# Values estimated by a neural network for real and hypothetical materials (not calculations)

ML-r2SCAN meta-GGA gives the Ni-Pd-Cu compound NiPdCu₂ (space group P4/mmm) a width of the hyperbolic region of 0.00 eV.